MoF$_{2}$Cl$_{3}$ (P$\bar{1}$); ML-r2SCAN+U+rVV10; ρ$_{calc}$ 3.1 g/cm³
Ba$_{8}$GaIr$_{5}$Au$_{3}$ (Cmmm); ML-r²SCAN; ρ$_{calc}$ 8.9 g/cm³
Sn2Rh12As7 (I-4m2); ML-r²SCAN; ρ$_{calc}$ 10 g/cm³
Rh$_{2}$CdSbF$_{6}$ (P$\bar{1}$); ML-r2SCAN+U; ρ$_{calc}$ 5.9 g/cm³
Ba$_{4}$Tb$_{3}$Al$_{3}$CuRh$_{9}$ (P1); ML-r²SCAN; ρ$_{calc}$ 8.1 g/cm³
Ru$_{2}$Sr$_{5}$ (P4/mbm); ML-r²SCAN; ρ$_{calc}$ 4.1 g/cm³
Hf$_{4}$CN$_{2}$ (Cmcm); ML-r²SCAN; ρ$_{calc}$ 13 g/cm³
Nb2Ni2Rh (P4/mbm); ML-r²SCAN; ρ$_{calc}$ 10 g/cm³
CuAuHf$_{4}$ (C2/m); ML-r²SCAN; ρ$_{calc}$ 14 g/cm³
Ti3NbAl2N2 (P3m1); ML-r²SCAN; ρ$_{calc}$ 5.0 g/cm³
LiScHfSe$_{4}$ (Imma); ML-r²SCAN; ρ$_{calc}$ 5.3 g/cm³
Ta$_{9}$Mn$_{8}$V$_{3}$Ru$_{4}$ (P4/mmm); ML-r²SCAN; ρ$_{calc}$ 13 g/cm³